Machine-learning estimates, not calculations

1. PtAl (111) (P2₁3)/Rb₂PtCl₆ (111) (Fm3̄m) junction: estimated r2SCAN+rVV10 (remark: this method failed a lab check: work of separation) separation work 0.86 J m-2
2. Pt₂Ge (101̄0) (P6̄2m)/FeAl₆ (001) (Cmcm) junction: estimated r2SCAN+rVV10 separation work 3.78 J m-2
3. Pm-3m PdCu3(110) on Pm-3m BaSnO3(110): estimated r2SCAN+rVV10 (remark: this method failed a lab check: work of separation) separation work 1.6 J m-2
4. CuZn (110)/Sc₂O₃ (110) (bixbyite structure) interface: estimated r2SCAN+rVV10 (remark: this method failed a lab check: a work of adhesion's change between two substrates) ideal work of separation (W_sep) 0.94 J m-2